Machine-learning estimates, not calculations

We ran ML-predicted HSE06 hybrid DFT on In(Hf)–La(Hf) in m-HfO₂ and found that its binding energy Eb (energy released on pairing) for In(Hf)⁰ + La(Hf)⁰ -> (In(Hf)–La(Hf))⁰ is 1.25 eV.
We ran ML-HSE06 hybrid DFT on B(C)–Liᵢ in C (#227) and found that its binding energy Eb (energy released on pairing) for EF at the CBM is 0.57 eV.